Estimated by a model fitted to DFT

With estimated HSE06, we obtain for the silicon–sodium complex (Si<sub>Y</sub>–Na<sub>Y</sub>) in cubic Y<sub>2</sub>O<sub>3</sub> (space group Ia-3, No. 206) (remark: shallow levels aren't counted) a (0/-) acceptor level above the valence band of 1.26 eV.
With ML-predicted HSE06, we obtain for the hydrogen–molybdenum complex (H<sub>i</sub>–Mo<sub>Zr</sub>) in m-ZrO<sub>2</sub> (remark: shallow levels aren't counted) a (2-/3-) triple acceptor level above the valence band of 5.21 eV.
With ML-HSE06, we obtain for In on Be's site next to Si on Be's site in wurtzite BeO (space group P63mc) (remark: shallow levels aren't counted) a (3+/+) transition level below the conduction band of 4.31 eV.
With surrogate r2SCAN, we obtain for S migration by the interstitial mechanism in GaP (space group F-43m) (zinc-blende, charge -2) a migration barrier of 1.14 eV.
With ML-HSE06, we obtain for Zr on O's site next to interstitial O in HfZrO4 (space group Pc) (an ordered alloy) a binding energy of the complex (energy released on pairing) for neutral defects of 5.06 eV.
With ML-predicted HSE06, we obtain for the phosphorus–aluminum complex (P<sub>In</sub>–Al<sub>In</sub>) in bixbyite In<sub>2</sub>O<sub>3</sub> (space group Ia-3, No. 206) a binding energy of the complex (energy released on pairing) for neutral defects of 0.24 eV.
With ML-estimated HSE06, we obtain for I on Se's site next to In on Zn's site in zinc-blende ZnSe (space group F-43m) a binding energy of the complex (energy released on pairing) for Fermi level at the valence band maximum of -0.48 eV.
Calculations on the silicon–antimony complex (Si<sub>Al</sub>–Sb<sub>Al</sub>) in theta-Al<sub>2</sub>O<sub>3</sub> with ML-predicted HSE06 yield a binding energy of the complex (energy released on pairing) for Sb<sub>Al</sub><sup>×</sup> + Si<sub>Al</sub><sup>•</sup> → (Sb<sub>Al</sub>–Si<sub>Al</sub>)<sup>•</sup> of 0.26 eV.
Calculations on Ti on Ce's site next to interstitial H in ceria (CeO2) (space group Fm-3m) with estimated HSE06 (remark: shallow levels aren't counted) yield a (2+/+) double donor level above the valence band of 0.58 eV.
Calculations on migration of the gallium interstitial in AlN (space group P6<sub>3</sub>mc, No. 186) (wurtzite, -1 charge state) with ML-estimated r2SCAN yield a migration barrier of 1.32 eV.
Calculations on Fe on Ga's site next to interstitial Cr in beta-Ga2O3 (space group C2/m) with ML-estimated HSE06 (remark: shallow levels aren't counted) yield a (+/0) donor level below the conduction band of 0.76 eV.
Calculations on As on W's site next to interstitial N in 2H-WSe2 (space group P63/mmc) with ML-HSE06 yield a binding energy of the complex (energy released on pairing) for neutral defects of 1.27 eV.
With estimated HSE06, we obtain for the nitrogen–phosphorus complex (N<sub>i</sub>–P<sub>O</sub>) in α-quartz SiO<sub>2</sub> a binding energy of the complex (energy released on pairing) for P<sub>O</sub><sup>•</sup> + N<sub>i</sub><sup>••</sup> → (P<sub>O</sub>–N<sub>i</sub>)<sup>•••</sup> of 2.41 eV.
With ML-estimated HSE06, we obtain for the fluorine–rhenium complex (F<sub>i</sub>–Re<sub>Ga</sub>) in InGaZnO<sub>4</sub> (space group P2/m, No. 10) (ordered arrangement of the alloy atoms) a binding energy of the complex (energy released on pairing) for Fermi level at the conduction band minimum of 0.61 eV.
Calculations on Cu migration by the vacancy mechanism in SiC (space group F-43m) (3C, on C's site, paired with a vacancy of C, charge +1) with ML-HSE06 yield a migration barrier of 4.6 eV.
With ML-predicted HSE06, we obtain for the hydrogen–yttrium complex (H<sub>i</sub>–Y<sub>Ga</sub>) in hexagonal GaN a binding energy of the complex (energy released on pairing) for neutral defects of 0.54 eV.
With ML-HSE06, we obtain for the tellurium–rhenium complex (Te<sub>O</sub>–Re<sub>Hf</sub>) in HfO<sub>2</sub> (space group Pca2<sub>1</sub>, No. 29) (remark: shallow levels aren't counted) a (4-/5-) transition level above the valence band of 5.76 eV.
With ML-HSE06, we obtain for the hydrogen–chlorine complex (H<sub>i</sub>–Cl<sub>i</sub>) in α-CaF<sub>2</sub> a binding energy of the complex (energy released on pairing) for Cl<sub>i</sub>′ + H<sub>i</sub><sup>•</sup> → (Cl<sub>i</sub>–H<sub>i</sub>)<sup>×</sup> of 1.86 eV.
With surrogate HSE06, we obtain for the lithium–boron complex (Li<sub>B</sub>–B<sub>N</sub>) in h-BN a binding energy of the complex (energy released on pairing) for Fermi level in the middle of the gap of 2.58 eV.
Calculations on the lithium–scandium complex (Li<sub>i</sub>–Sc<sub>Ti</sub>) in anatase (TiO<sub>2</sub>) with ML-HSE06 yield a binding energy of the complex (energy released on pairing) for Sc<sub>Ti</sub><sup>×</sup> + Li<sub>i</sub><sup>•</sup> → (Sc<sub>Ti</sub>–Li<sub>i</sub>)<sup>•</sup> of 0.04 eV.
With ML-HSE06, we obtain for interstitial Co next to interstitial Cr in diamond cubic Si (space group Fd-3m) a binding energy of the complex (energy released on pairing) for Co<sub>i</sub><sup>×</sup> + Cr<sub>i</sub><sup>×</sup> → (Co<sub>i</sub>–Cr<sub>i</sub>)<sup>×</sup> of 0.58 eV.
With ML-r2SCAN, we obtain for migration of the silicon interstitial in CdTe (space group F-43m, No. 216) (zinc-blende, +4 charge state) a migration barrier of 1.35 eV.
With ML-HSE06, we obtain for the silicon–rhenium complex (Si<sub>Sb</sub>–Re<sub>Ga</sub>) in zinc-blende GaSb a binding energy of the complex (energy released on pairing) for Fermi level in the middle of the gap of 0.26 eV.
Calculations on the beryllium–fluorine complex (Be<sub>i</sub>–F<sub>O</sub>) in zincite (ZnO) with ML-HSE06 yield a binding energy of the complex (energy released on pairing) for F<sub>O</sub><sup>•</sup> + Be<sub>i</sub><sup>••</sup> → (F<sub>O</sub>–Be<sub>i</sub>)<sup>•••</sup> of -1.1 eV.
Calculations on the antimony–carbon complex (Sb<sub>Ge</sub>–C<sub>Ge</sub>) in Ge-I with ML-estimated HSE06 yield a binding energy of the complex (energy released on pairing) for C<sub>Ge</sub><sup>×</sup> + Sb<sub>Ge</sub><sup>•</sup> + 2 e⁻ → (C<sub>Ge</sub>–Sb<sub>Ge</sub>)′ of 0.13 eV.
Calculations on the lithium–sodium complex (Li<sub>i</sub>–Na<sub>Sr</sub>) in tetragonal SrTiO<sub>3</sub> with ML-predicted HSE06 yield a binding energy of the complex (energy released on pairing) for Na<sub>Sr</sub>′ + Li<sub>i</sub><sup>•</sup> → (Na<sub>Sr</sub>–Li<sub>i</sub>)<sup>×</sup> of 0.11 eV.
With ML-r2SCAN, we obtain for migration of the hafnium interstitial in Cu<sub>2</sub>O (space group Pn-3m, No. 224) (cuprite, +2 charge state) a migration barrier of 0.96 eV.
Calculations on the yttrium–silicon complex (Y<sub>Sn</sub>–Si<sub>Sn</sub>) in α-SnO (space group P4/nmm, No. 129) with surrogate HSE06 yield a binding energy of the complex (energy released on pairing) for Fermi level at the conduction band minimum of 0.18 eV.
Calculations on the antimony–nickel complex (Sb<sub>Mg</sub>–Ni<sub>Mg</sub>) in MgO (space group Fm-3m, No. 225) with estimated HSE06 (remark: shallow levels aren't counted) yield a (2+/+) double donor level above the valence band of 2.93 eV.
With surrogate HSE06, we obtain for Na on Ga's site next to interstitial K in zinc-blende GaAs (space group F-43m) a binding energy of the complex (energy released on pairing) for neutral defects of 1.84 eV.
With surrogate r2SCAN, we obtain for migration of the bismuth interstitial in Sc<sub>2</sub>O<sub>3</sub> (space group Ia-3, No. 206) (bixbyite, +5 charge state) a migration barrier of 2.35 eV.
With ML-predicted HSE06, we obtain for the zirconium–titanium complex (Zr<sub>Si</sub>–Ti<sub>Si</sub>) in beta-Si<sub>3</sub>N<sub>4</sub> a binding energy of the complex (energy released on pairing) for Ti<sub>Si</sub>′ + Zr<sub>Si</sub>′′ → (Ti<sub>Si</sub>–Zr<sub>Si</sub>)′′′ of -0.39 eV.